These calculated values have been blurred a little, so none is exact

diamond, nearest-neighbor pair of Be on the C site and As replacing a C atom / approximate HSE06 / (+1/0) level measured from the valence band maximum 1.93 eV
orthorhombic Si2N2O, 1NN complex of the O vacancy with C on the N sublattice / approximate HSE06 / -1/-2 level, VBM-referenced 6.57 eV
bixbyite Y2O3, complex of Ca replacing an Y atom and Zr on the Y site / approximate HSE06 / E(+1/0) − E_VBM 0.3 eV
monoclinic HfO2 (P21/c), nearest-neighbour configuration of Y occupying one Hf site and one Ca atom in place of a host Hf atom / approximate HSE06 (remark: the host may rearrange around Ca_Hf–Y_Hf(0); the host may rearrange around Ca_Hf–Y_Hf(-1)) / transition level for 0/-1 relative to the VBM 0.93 eV
rutile TiO2 (P42/mnm), Ga_Ti substitution / approximate HSE06 (remark: sensitive to the host's soft mode) / transition level above valence band (+1/0) 0.4 eV
zinc-blende BN, V_B vacancy / approximate HSE06 / ε(0/-1) referenced to the valence band edge 1.64 eV
alpha-Al2O3 (R-3c), missing Al atom / approximate HSE06 (remark: v_Al(+3) can rearrange into a lower defect; the host may rearrange around v_Al(+3); v_Al(+2) can rearrange into a lower defect; the host may rearrange around v_Al(+2); v_Al can rearrange into a lower defect) / +3/+2 level relative to the VBM 0.72 eV
monoclinic ZrO2 (P21/c), vacancy of Zr next to interstitial H / approximate HSE06 (remark: the host may rearrange around v_Zr–H_i(0)) / position of the 0/-3 level above the VBM 1.86 eV
wurtzite GaN, Ga vacancy beside S substituting for N / approximate HSE06 (remark: S_N–v_Ga can rearrange into a lower defect) / transition level above valence band (+1/0) 1.02 eV
beta-Si3N4 (P63/m), Ge_Si-V_N pair / approximate HSE06 / transition level above valence band (-1/-2) 4.63 eV
wurtzite AlN, Be substituting for Al paired with a Li_Al substitution / approximate HSE06 / +1/0 level, VBM-referenced 0.5 eV
low quartz (SiO2), extra, interstitial H atom / approximate HSE06 / +1/-1 thermodynamic level (from VBM) 5.02 eV
zircon, ZrSiO4, first-neighbour pair formed by La at a site normally held by Zr and P occupying one Si site / approximate HSE06 / ε(+1/0) referenced to the valence band edge 0.39 eV
4H-SiC, substitutional F on the C site in the first coordination shell of a single Si vacancy / approximate HSE06 / ε(+1/0) − E_V 1.32 eV